Estimated by a model fitted to DFT

SiC (F-43m), W migration by the interstitial mechanism, 3C, charge +2 by estimated r2SCAN -> hopping barrier for long-range diffusion 2.07 eV
θ-Al2O3, Al-site Cu with an adjacent Al vacancy, q = -5 by ML-HSE06 -> migration barrier 2.08 eV
zinc-blende CdTe, C_i [0] by ML-estimated r2SCAN -> kinetic barrier to long-range diffusion 0.73 eV
monoclinic ZrO2, +3 state of the Ti interstitial by ML-predicted r2SCAN -> migration energy 2.43 eV
wurtzite BeO, S_O with a neighbouring V_O with charge +2 by estimated HSE06 -> energy barrier for diffusion (excluding formation) 2.65 eV
Si2N2O (Cmc21), Mn on interstitial sites, q = 0, orthorhombic by ML-predicted r2SCAN -> migration enthalpy 0.49 eV
CoSi2 (Fm-3m), vacancy-assisted Zr on Si sites (with V_Si), fluorite-type by estimated r2SCAN -> migration barrier 2.1 eV
β-Ga2O3, -2 state of O-site C with an adjacent O vacancy by estimated HSE06 -> hopping barrier for long-range diffusion 3.67 eV
Ge (Fd-3m), 0 state of Ag on the Ge site paired with a Ge vacancy, diamond-cubic by ML-predicted HSE06 -> migration energy 1.02 eV
Si (Fd-3m), +1 state of interstitial Cr, diamond-cubic by ML-r2SCAN -> hopping barrier for long-range diffusion 0.86 eV
ZnSe, Cr interstitial with charge +2, zinc-blende by ML-estimated r2SCAN -> migration barrier 0.65 eV
MgO (Fm-3m), Cu_int, q = +2, rock-salt by ML-estimated HSE06 -> diffusion barrier 0.69 eV
GaSb (F-43m), Sr hopping via vacancies, zinc-blende, on Ga's site, paired with a vacancy of Ga, charge -4 by ML-estimated r2SCAN -> migration enthalpy 2.37 eV
SrTiO3, As atom at an interstitial site, q = -1, tetragonal by surrogate HSE06 -> energy barrier for diffusion (excluding formation) 1.03 eV
GaAs (F-43m), iron migration by the interstitial mechanism, zinc-blende, charge +2 by surrogate HSE06 -> activation energy for migration 0.63 eV
Y2O3 (Ia-3), vacancy-mediated tellurium diffusion, bixbyite, on O's site, paired with a vacancy of O, charge -2 by ML-r2SCAN -> kinetic barrier to long-range diffusion 3.09 eV